Calculated results with some random noise added

According to approximate hybrid DFT (HSE06), F on O's site next to Fe on Ga's site in beta-Ga2O3 (C2/m) has a (+1/0) charge transition level above the VBM of 2.37 eV. At the approximate hybrid DFT (HSE06) level, Ga on Al's site next to a vacancy of Al in wurtzite AlN (P63mc) (remark: Ga_Al–v_Al can rearrange into a lower defect) shows a (+1/0) charge transition level above the VBM of 1.24 eV.